Learned estimates of DFT results for materials that may not exist (not simulated directly):

OsSi2 [Fddd]; ML-GW (G₀W₀@HSE06); predicted band gap 0.94 eV
Re on Si(001), with segregated C; ML-r2SCAN with HSE06 band edges (remark: this method failed a lab check); electron barrier 0.58 eV
amorphous Se56Hf21In17Ge6; ML-r2SCAN with HSE06's shift (remark: a learned potential made the glass; this method failed a lab check); predicted Tauc gap 1.70 eV
Ti7V16SiO56 [R-3], (0001) surface; ML-r2SCAN; surface energy 0.44 J/m²